Predictions of a model fitted to DFT for real and hypothetical materials

crystal	symmetry	theory	result
hexagonal Sc6UB4C4	P-62m	ML-r2SCAN, from the Fermi surface	mean plasma frequency 2.03 eV
monoclinic VFe2Pd6	C2/m	ML-DFT-r2SCAN	plasma energy 3.82 eV
rhombohedral La2Pd6BAl	R-3m	ML-DFT-r2SCAN	plasma energy 2.78 eV
trigonal Ba2PdSn6	P-3m1	ML-DFT-r2SCAN	plasma energy 3.95 eV
Sr4Ni8AsP7	C2	ML-DFT-r2SCAN	plasma energy 3.31 eV
tetragonal EuPt2GaGe	P4/nmm	ML-DFT-r2SCAN	plasma energy 3.73 eV
tetragonal Sr2AlSi4Ir6Rh	P-4m2	ML-DFT-r2SCAN	plasma energy 3.71 eV
tetragonal ZrCuGe	I4/mmm	ML-r2SCAN, from the Fermi surface	mean plasma frequency 4.11 eV
orthorhombic Ba3MgAlAg14	Cmcm	ML-DFT-r2SCAN	plasma energy 3.53 eV
tetragonal V4MoPt5	P4/mmm	ML-DFT-r2SCAN	plasma energy 4.29 eV
Y3FeZn	C2/m	ML-DFT-r2SCAN	plasma energy 1.77 eV
monoclinic Cu6ZnGa3	P21/m	ML-DFT-r2SCAN	plasma energy 7.42 eV
RuCuSb2	P-3m1	ML-DFT-r2SCAN	plasma energy 5.54 eV
rhombohedral Y7Sc8Tl16Rh	R3m	ML-DFT-r2SCAN	plasma energy 2.05 eV
cubic Au2ZrGa	Fm-3m	ML-DFT-r2SCAN	plasma energy 5.98 eV
monoclinic CaCoGa3	C2/m	ML-DFT-r2SCAN	plasma energy 2.56 eV
monoclinic Sc8TaAl2	C2/m	ML-DFT-r2SCAN	plasma energy 1.51 eV
trigonal RhPdBi2	P-3m1	ML-DFT-r2SCAN	plasma energy 6.22 eV
hexagonal V5Ga3B	P63/mcm	ML-DFT-r2SCAN	plasma energy 2.07 eV
hexagonal Ba2ScIrO6	P-6	ML-DFT-r2SCAN	plasma energy 1.04 eV
La8Sc4Ti3V9Pd16	P-4m2	ML-DFT-r2SCAN	plasma energy 1.87 eV
Nb5WC6	C2/m	ML-DFT-r2SCAN	plasma energy 6.15 eV
rhombohedral Ca3Au2	R-3	ML-DFT-r2SCAN	plasma energy 2.84 eV
rhombohedral Li3Ag3Sn	R3m	ML-r2SCAN+rVV10	plasma energy 5.56 eV